Estimated by a model fitted to DFT

a cubic ScAl₃(100)/trigonal CaCd₂Sb₂(0001) junction was studied in surrogate r²SCAN+rVV10 (remark: this method failed a lab check: work of separation), where its interfacial work of separation equals 1.3 J m-2.
a monoclinic NbSe₃(001)/pyrite-type CuS₂(110) junction was studied in surrogate r²SCAN+rVV10, where its interfacial work of separation equals 0.45 J m-2.
a Td-TaIrTe₄(001)/orthorhombic ScSi(001) junction was studied in surrogate r²SCAN+rVV10, where its interfacial work of separation equals 0.76 J m-2.
Within surrogate r²SCAN+rVV10, a hexagonal Sm(0001)/trigonal Sb₂Te(0001) junction is found to have an interfacial work of separation of 1.86 J m-2.
a cubic Ir(110)/cubic SrF₂(110) junction was studied in surrogate r²SCAN+rVV10 (remark: this method failed a lab check: work of separation), where its interfacial work of separation equals 0.71 J m-2.
a bcc Ta(100)/tetragonal Nb₃Si(100) junction was studied in surrogate r²SCAN+rVV10, where its interfacial work of separation equals 4.15 J m-2.
Within surrogate r²SCAN+rVV10, Sc(0001) on top of NbO(110) (remark: this method has passed no lab check, and failed one on pairs that react) is found to have an interfacial work of separation of 3.84 J m-2.
Within surrogate r²SCAN+rVV10, a tetragonal Ba₂ZnN₂(001)/lorándite TlAsS₂(001) junction is found to have an interfacial work of separation of 0.7 J m-2.